Surrogate-model predictions

According to ML-estimated HSE06, As on interstitial sites, q = +1 in monoclinic HfO2 has a migration enthalpy of 2.63 eV.